Calculated results with some random noise added

{"compound": "monoclinic HfO2", "space_group": "P21/c", "system": "C in place of one O atom next to Lu replacing a Hf atom", "method": "approximate HSE06", "remark": "the host may rearrange around C_O–Lu_Hf(+5); C_O–Lu_Hf(+5) may not be converged", "ε(+5/+3) referenced to the valence band edge [eV]": 2.16}
{"compound": "diamond cubic Si", "system": "first-neighbour pair formed by the Zn_Si substitutional defect and Ge occupying one Si site", "method": "approximate HSE06", "transition level above valence band (+1/0) [eV]": -0.4}
{"compound": "β-Ga2O3", "system": "complex of substitutional Si on the Ga site and a single Li atom replacing Ga at nearest-neighbour separation", "method": "approximate HSE06", "thermodynamic 0/-1 level above the valence band [eV]": 1.64}
{"compound": "In0.5Ga0.5As, with In and Ga in alternate (001) planes (the real alloy is mostly random)", "system": "As vacancy beside a S atom occupying an As site", "method": "approximate HSE06", "binding energy (attraction positive) for S_As(+1) + v_As(+1) + 2 e⁻ → S_As–v_As(0) [eV]": -0.23}
{"compound": "GaN", "system": "interstitial Mg atoms, q = +2, wurtzite", "method": "approximate r2SCAN", "hopping barrier for long-range diffusion (in all three dimensions) [eV]": 2.06}
{"compound": "wurtzite AlN", "system": "Be substituting for Al paired with Hf in place of one Al atom", "method": "approximate HSE06", "neutral complex dissociation energy [eV]": 4.42}
{"compound": "alpha-Al2O3", "space_group": "R-3c", "system": "Zn substituting for Al beside a Hf_Al substitution", "method": "approximate HSE06", "energy of the +2/+1 transition below the conduction band bottom [eV]": 7.62}
{"compound": "4H-SiC", "space_group": "P63mc", "system": "Ga on Si's site next to Si on C's site", "method": "approximate HSE06", "remark": "Ga_Si–Si_C can rearrange into a lower defect", "ε(0/-1) above the valence band maximum [eV]": 1.32}
{"compound": "C", "space_group": "Fd-3m", "system": "nearest-neighbour configuration of the Be-on-C substitution and one P atom in place of a host C atom", "method": "approximate HSE06", "energy released by the reaction Be_C(-2) + P_C(+1) → Be_C–P_C(-1) [eV]": 2.46}
{"compound": "InGaZnO4", "space_group": "P2/m", "system": "Sn at a site normally held by Ga and substitutional Sn on the Ga site on neighbouring sites, an ordered alloy", "method": "approximate HSE06", "complex binding energy with E_F at mid-gap [eV]": -0.44}
{"compound": "monoclinic ZrO2", "system": "nearest-neighbour configuration of La occupying one Zr site and Ta on the Zr sublattice", "method": "approximate HSE06", "binding energy (positive if they attract) (between neutral defects) [eV]": 4.21}
{"compound": "β-Si3N4", "system": "interstitial H atom immediately neighbouring H at an interstitial site", "method": "approximate HSE06", "binding energy evaluated at the conduction band's bottom [eV]": -0.2}
{"compound": "α-quartz SiO2", "system": "complex of an As_Si substitution and a vacancy on the O site", "method": "approximate HSE06", "charge transition level (0/-1) below the conduction band minimum [eV]": 2.36}